Estimates for ideal, clean interfaces

Crystal	Method	Remark	Work of separation [J/m²]
Mo₂N(001) grown on LaCuO₂(011̄2)	ML-estimated r²SCAN+rVV10	this method failed a lab check: work of separation	1.45
Ti₉Se₂(010) grown on Mg₂Sn(110)	ML-estimated r²SCAN+rVV10	this method failed a lab check: work of separation	1.56
Pnma PtGe(001) on C2/c Ba2ZnO3(001)	ML-estimated r²SCAN+rVV10	this method failed a lab check: work of separation	1.26
SiGe(110) grown on SrGd₂O₄(001)	ML-estimated r²SCAN+rVV10	-	1.35
P6/mmm NdGa2(10-12) on Fm-3m YSb(100)	ML-estimated r²SCAN+rVV10	-	1.49
P-6m2 NbN(10-11) on R-3m Sb(0001)	ML-estimated r²SCAN+rVV10	-	1.82
Ba₂ZnN₂(110) grown on Mg₃Nb₆O₁₁(011̄2)	ML-estimated r²SCAN+rVV10	-	2.03
rhombohedral InSe(0001) grown on K₃Bi(0001)	ML-estimated r²SCAN+rVV10	-	0.34
TiO₂(100) (P4₂/mnm) grown on SrMg₂Sb₂(101̄1)	ML-estimated r²SCAN+rVV10	-	0.64
Sr(111) on Mo-ended Mo3Si(110) (A15 structure)	ML-estimated r²SCAN+rVV10	this method has passed no lab check, and failed one on pairs that react	2.26
CuS(0001) grown on Cu₃PSe₄(010)	ML-estimated r²SCAN+rVV10	this method failed a lab check: work of separation	0.76
TmTl(111) grown on RbYS₂(101̄4)	ML-estimated r²SCAN+rVV10	this method failed a lab check: work of separation	0.97
Cmc21 Si2N2O(110) on P63mc AlN(11-20)	ML-estimated r²SCAN+rVV10	-	3.38
Pd(100) grown on NiB(111)	ML-estimated r²SCAN+rVV10	-	4.02
P42/mnm Ti2N(111) on Pnma PtGe(101)	ML-estimated r²SCAN+rVV10	-	3.77
YH₂(111) grown on Cu₂SnTe₃(101)	ML-estimated r²SCAN+rVV10	-	1.16
MoO₃(100) grown on CaSe(100)	ML-estimated r²SCAN+rVV10	-	0.42
TaO₂(110) grown on HfIr₃(111)	ML-estimated r²SCAN+rVV10	-	2.38
Mo₃B₂(100) grown on CdZnTe₂(001) [zincblende (100)]	ML-estimated r²SCAN+rVV10	this method failed a lab check: work of separation	2.5
V₂B₃(111) grown on SrCaSi(001)	ML-estimated r²SCAN+rVV10	this method failed a lab check: work of separation	1.92
Au(100) grown on Ba₃P₄(010)	ML-estimated r²SCAN+rVV10	this method failed a lab check: work of separation	1.35
Ta₅B₆(010) grown on cubic C(111)	ML-estimated r²SCAN+rVV10	this method failed a lab check: work of separation	5.92
Cmcm TiSi2(010) on Fd-3m Si(100)	ML-estimated r²SCAN+rVV10	this method failed a lab check: work of separation	2.33
NiGe(101) grown on GaGeTe(0001)	ML-estimated r²SCAN+rVV10	this method failed a lab check: work of separation	0.77
WB(001) grown on SrGa₄(103)	ML-estimated r²SCAN+rVV10	-	2.16
Sc(0001) on a Ta-terminated Ta₂N(0001) substrate	ML-estimated r²SCAN+rVV10	this method has passed no lab check, and failed one on pairs that react	3.94
HgCdO₂(100) grown on Pb₃O₄(100)	ML-estimated r²SCAN+rVV10	-	0.76
P-6m2 LiPd(10-11) on R-3c Ni3C(01-12)	ML-estimated r²SCAN+rVV10	-	2.9
HfRu(100) grown on Ag₂BaS₂(0001)	ML-estimated r²SCAN+rVV10	this method failed a lab check: work of separation	2.03
Ni₃Se₂(011̄2) grown on TiSi₂(010) (Fddd)	ML-estimated r²SCAN+rVV10	-	2.55
CuInTe₂(001) grown on AlSb(100)	ML-estimated r²SCAN+rVV10	-	1.94
Zr(0001) on a VN(001) substrate	ML-estimated r²SCAN+rVV10	this method has passed no lab check, and failed one on pairs that react	3.56